Machine-learning estimates, not calculations

m-zirconia, Ca-Hf pair (Ca_Zr–Hf_Zr) by estimated HSE06 -> pair binding energy (energy cost of separating the pair) for Ca_Zr′′ + Hf_Zr× ⇌ (Ca_Zr-Hf_Zr)′′ 0.02 eV
diamond cubic silicon, In-Pd pair (In_Si–Pd_Si) by ML-predicted HSE06 -> pair binding energy (energy cost of separating the pair) for In_Si× + Pd_Si• ⇌ (In_Si-Pd_Si)• 1.31 eV